Estimates, from a fitted model

# ML-estimated melting temperature [K]; ML-estimated characteristic Debye temperature [K]; ML-estimated average volume per atom [Å³]; ML-estimated formation enthalpy [eV/atom]
InP$_{0.77}$Sb$_{0.23}$ 1112 267 27 -0.28
KSeInO 1143 216 25 -1.42
Cs3PrBr6 1035 115 43 -2.18
CaIr$_3$ 2004 238 16.9 -0.31